ML estimates for real and hypothetical materials:

With ML-r²SCAN with HSE06 band edges, we obtain for Ge_Sn in trigonal BaGaSnH (space group P3m1) (remark: further charges may be stable) an acceptor ionization energy (0/−) of 0.86 eV.

With ML-r²SCAN+rVV10 with HSE06 band edges, we obtain for Ni_Cu in sulvanite-type copper tantalum telluride (remark: further charges may be stable) an acceptor ionization energy (0/−) of 1.02 eV.

With ML-DD-RSH-CAM, we obtain for Bi on Y's site in Li2YBiS4 (space group P2/m) (remark: further charges may be stable) an acceptor ionization energy (0/−) of 2.26 eV.

Calculations on N on S's site in Sr2P2S6 (space group P21/c) with ML-HSE (remark: further charges may be stable) yield an acceptor ionization energy (0/−) of 1.24 eV.

Calculations on Mg_Y in cubic YAG (space group Ia-3d) with ML-DD-RSH-CAM (remark: further charges may be stable) yield an acceptor ionization energy (0/−) of 2.45 eV.

Calculations on N_O in triclinic In(SeO₃)(OH) (space group P-1) with ML-r²SCAN with HSE06 band edges (remark: further charges may be stable) yield an acceptor ionization energy (0/−) of 2.28 eV.

Calculations on Oᵢ in tetragonal Sr₁₁Ru₄O₂₄ (space group I4₁/a) with ML-HSE (remark: further charges may be stable) yield an acceptor ionization energy (0/−) of 1.15 eV.

With ML-HSE, we obtain for Sc_Ac in triclinic Ac₄Zr₃O₁₂ (space group P1) (remark: further charges may be stable) an acceptor ionization energy (0/−) of 5.03 eV.